Estimated by a model fitted to DFT

Calculations on Ga at an O site next to Hf replacing a Si atom in alpha-quartz SiO2 (P3221) with estimated HSE06 yield a stabilization energy of the pair in Ga_O(+1) + Hf_Si(0) → Ga_O–Hf_Si(+1) of 1.03 eV.

With surrogate HSE06, we obtain for a nearest-neighbor pair of a C_i interstitial and Ba substituting for Hf in monoclinic HfO2 a complex binding energy for total charge +2 of 2.84 eV.

Calculations on In at a site normally held by Si adjacent to Ag at a site normally held by Si in 4H-SiC with surrogate HSE06 (remark: shallow levels aren't counted) yield a location of ε(+1/0) above the valence band edge of 0.04 eV.

Calculations on Al on interstitial sites in the +1 charge state in InP (F-43m) (zinc-blende) with estimated r2SCAN yield a rate-limiting migration barrier of 1.28 eV.

Calculations on the Na-on-Ga substitution adjacent to an interstitial Be atom in wurtzite GaN (P63mc) with ML-estimated HSE06 yield a binding energy for Na_Ga(-1) + Be_i(+2) → Na_Ga–Be_i(+1) of 2.38 eV.

With ML-HSE06, we obtain for the nearest-neighbour configuration of Sc on the Zr sublattice and a vacancy on the Zr sublattice in monoclinic ZrO2 (P21/c) (remark: shallow levels aren't counted) a (-1/-2) level measured from the valence band maximum of 2.14 eV.

With ML-estimated HSE06, we obtain for Fe occupying one Al site as a nearest neighbour of one Zr atom in place of a host Al atom in α-Al2O3 a binding energy with the Fermi level at the conduction band's bottom of 0.63 eV.

Calculations on interstitial W atoms with charge 0 in Si2N2O (Cmc21) (orthorhombic) with ML-r2SCAN yield a long-range migration barrier of 1.01 eV.

Calculations on Al on B's site next to Mo on B's site in cubic BAs (F-43m) with estimated HSE06 (remark: shallow levels aren't counted) yield a ε(+1/0) referenced to the valence band edge of 1.11 eV.

Calculations on substitutional Cu on the Zn sublattice next to interstitial Cr in wurtzite ZnO with surrogate HSE06 yield a charge-neutral pair binding energy of 1.14 eV.

With ML-estimated HSE06, we obtain for Ag at a Si site paired with substitutional Au on the Si sublattice in diamond cubic Si (Fd-3m) a neutral-state association energy of 1.72 eV.

Calculations on substitutional In on the Ge sublattice paired with substitutional Se on the O sublattice in rutile GeO2 with ML-estimated HSE06 yield a binding energy (positive if they attract) (between neutral defects) of 1.24 eV.